Estimated by a model fitted to DFT

formula; functional; remark; work of separation [J/m²]
monoclinic NbSb₂(001) grown on cubic CdO(100); ML-r2SCAN+rVV10; this method failed a lab check: work of separation; 2.15
hexagonal Ti₂AlC(0001) grown on rhombohedral Cs₂O(0001); ML-r2SCAN+rVV10; this method failed a lab check: work of separation; 0.49
P4/mmm NbRu(101) on Fm-3m RbCl(100); ML-r2SCAN+rVV10; this method failed a lab check: work of separation; 0.68
tetragonal Nb₅Te₄(110) grown on hexagonal Os(101̄0); ML-r2SCAN+rVV10; -; 2.5
orthorhombic HfSi(001) grown on tetragonal RuO₂(100); ML-r2SCAN+rVV10; -; 3.88
cubic Co(100) grown on cubic NbN(100); ML-r2SCAN+rVV10; -; 2.62
orthorhombic LaGaO₃(001) grown on cubic GaAs(110); ML-r2SCAN+rVV10; -; 1.48
monoclinic Nb₆C₅(111̄) grown on TiO₂(101) [P4₂/mnm]; ML-r2SCAN+rVV10; this method failed a lab check: work of separation; 2.11
W(110) [Im3̄m] grown on TaN(101̄0) [P6̄m2]; ML-r2SCAN+rVV10; -; 3.47
rhombohedral Bi(011̄2) grown on tetragonal Zr₂Ni(211); ML-r2SCAN+rVV10; -; 2.52
I4/mmm In(110) on I-42d MgGeP2(110); ML-r2SCAN+rVV10; this method failed a lab check: work of separation; 0.92
P63/mmc NbSe2(0001) on P4/nmm BiOI(001); ML-r2SCAN+rVV10; this method failed a lab check: work of separation; 0.24
tetragonal Hf₂Si(001) grown on cubic BAs(100); ML-r2SCAN+rVV10; this method failed a lab check: work of separation; 3.58
tetragonal TaAs(001) grown on orthorhombic Sr₃SiO(100); ML-r2SCAN+rVV10; this method failed a lab check: work of separation; 1.52
Re(0001)/N-terminated Ta₂N(112̄1) interface; ML-r2SCAN+rVV10; this method has passed no lab check, and failed one on pairs that react; 3.58
triclinic Nb₂Se₉(001) grown on orthorhombic CaZrO₃(010); ML-r2SCAN+rVV10; -; 0.61
hexagonal AlTi₄N₃(0001) grown on orthorhombic CaPtO₃(110); ML-r2SCAN+rVV10; this method failed a lab check: work of separation; 7.15
cubic V₃Ge(111) grown on hexagonal BaAg₅(0001); ML-r2SCAN+rVV10; -; 2.46
cubic ZrC(100) grown on cubic Nb₃Sn(100); ML-r2SCAN+rVV10; -; 2.91
hexagonal MgTe(101̄0) grown on monoclinic Ga₄GeO₈(201̄); ML-r2SCAN+rVV10; -; 0.84
cubic NdSe(100) grown on TiSi₂(001) [Cmcm]; ML-r2SCAN+rVV10; -; 1.53
TiSi₂(111) [Fddd] grown on tetragonal TiAl(001); ML-r2SCAN+rVV10; -; 4.15
R-3m B6P(10-11) on Fm-3m SrS(100); ML-r2SCAN+rVV10; -; 0.68
orthorhombic Ti₃B₄(001) grown on tetragonal TaAs(001); ML-r2SCAN+rVV10; -; 3.68